# Output of a DFT surrogate for known or invented materials (not first-principles results)

| crystal | theory | remark | result |
|---|---|---|---|
| junction between BaTiO$_3$ and PbTi$_{0.5}$Ge$_{0.5}$O$_3$ grown on KTaO$_3$(001) | an ML model of a dielectric-dependent hybrid + SOC | this method failed a lab check | valence-band edge of BaTiO$_3$ above that of PbTi$_{0.5}$Ge$_{0.5}$O$_3$ -0.81 eV |
| junction between LaScO$_3$ and BaGeO$_3$ grown on SrHfO$_3$(001) | an ML model of a dielectric-dependent hybrid + SOC | this method failed a lab check | valence-band edge of LaScO$_3$ above that of BaGeO$_3$ -0.18 eV |
| junction between AgNbO$_3$ and PbSnO$_3$ grown on GdScO$_3$(001) | an ML model of a dielectric-dependent hybrid + SOC | this method failed a lab check | valence-band edge of AgNbO$_3$ above that of PbSnO$_3$ 0.28 eV |
| junction between BaSnO$_3$ and BiSc$_{0.75}$In$_{0.25}$O$_3$ grown on PbSnO$_3$(001) | an ML model of a dielectric-dependent hybrid + SOC | this method failed a lab check | valence-band edge of BaSnO$_3$ above that of BiSc$_{0.75}$In$_{0.25}$O$_3$ -1.34 eV |
| β-Ga2O3/β-Al0.25Ga1.75O3 on β-In0.25Ga1.75O3(010) | an ML model of a dielectric-dependent hybrid + SOC | this method failed a lab check | valence-band edge of β-Ga$_2$O$_3$ above that of β-Al$_{0.25}$Ga$_{1.75}$O$_3$ -0.03 eV |
| junction between β-Al$_{0.75}$In$_{0.25}$GaO$_3$ and β-Al$_{1.25}$In$_{0.5}$Ga$_{0.25}$O$_3$ grown on β-Al$_{1.5}$In$_{0.25}$Ga$_{0.25}$O$_3$(010) | an ML model of a dielectric-dependent hybrid + SOC | this method failed a lab check | valence-band edge of β-Al$_{0.75}$In$_{0.25}$GaO$_3$ above that of β-Al$_{1.25}$In$_{0.5}$Ga$_{0.25}$O$_3$ 0.15 eV |
| junction between SrSn$_{0.25}$Ti$_{0.75}$O$_3$ and SrTiO$_3$ grown on PbTiO$_3$(001) | an ML model of a dielectric-dependent hybrid + SOC | this method failed a lab check | valence-band edge of SrSn$_{0.25}$Ti$_{0.75}$O$_3$ above that of SrTiO$_3$ -0.29 eV |
| PbHfO3/K0.5Ag0.5NbO3 on SrTiO3(001) | an ML model of a dielectric-dependent hybrid + SOC | this method failed a lab check | valence-band edge of PbHfO$_3$ above that of K$_{0.5}$Ag$_{0.5}$NbO$_3$ 0.45 eV |